Predictions of a model fitted to DFT for known or invented materials (not first-principles results).

Crystal, Space group, Theory, Hole mass [m_e]
monoclinic EuSrBr4, No. 10, ML-r2SCAN+rVV10, 32.4